ML estimates for known or invented materials:

Q: What does ML-r²SCAN+rVV10 give for amorphous In49Ga31Ge12Cr8 oxide (remark: a learned potential made the glass)?
A: The formation energy is -1.93 eV atom⁻¹.